Learned estimates of DFT results for possibly hypothetical materials (not first-principles results)

[ML-r²SCAN+rVV10 with HSE06 band edges] Ti(101̄1)/SnO(001) Schottky contact (remark: this method failed a lab check): n-type SBH = -0.06 eV
[ML-r²SCAN+rVV10 with HSE06 band edges] Sm(0001)/HfS₂(0001) Schottky contact (remark: this method failed a lab check; 4f levels left out): n-type SBH = 0.22 eV
[ML-r²SCAN+rVV10 with HSE06 band edges] Nb₅Te₄(100)/WO₃(001) Schottky contact, coincidence cell 2 (remark: this method failed a lab check): n-type SBH = -0.62 eV
[ML-r²SCAN+rVV10 with HSE06 band edges] TiIr₃(110)/ZnSe(110) Schottky contact (remark: this method failed a lab check): n-type SBH = 0.83 eV
[ML-r²SCAN+rVV10 with HSE06 band edges] Zr(0001)/Tb₂O₂Te(103) Schottky contact (remark: this method failed a lab check; 4f levels left out): n-type SBH = 0.12 eV
[ML-r²SCAN+rVV10 with HSE06 band edges] Cmcm BaPd(010) on P43212 SiO2(001) (remark: this method failed a lab check): n-type SBH = 2.34 eV
[ML-r²SCAN+rVV10 with HSE06 band edges] P-6m2 ZrTe(10-11) on C2/c ZrMo2O8(001) (remark: this method failed a lab check): n-type SBH = 0.37 eV
[ML-r²SCAN+rVV10 with HSE06 band edges] NbAs(001)/MgF₂(100) Schottky contact (remark: this method failed a lab check): n-type SBH = 2.41 eV
[ML-r²SCAN+rVV10 with HSE06 band edges] W₂C(010)/ScCl₃(0001) Schottky contact (remark: this method failed a lab check): n-type SBH = 0.86 eV
[ML-r²SCAN+rVV10 with HSE06 band edges] Pnma Pt2Ge3(100) on Pnnm In4Te3(010) (remark: this method failed a lab check): n-type SBH = 0.30 eV
[ML-r²SCAN+rVV10 with HSE06 band edges] Ta₂Se₃(101̄)/MoSe₂(0001) Schottky contact (remark: this method failed a lab check): n-type SBH = 0.68 eV
[ML-r²SCAN+rVV10 with HSE06 band edges] Fm-3m Au(111) on I41/a SrMoO4(001) (remark: this method failed a lab check): n-type SBH = 1.56 eV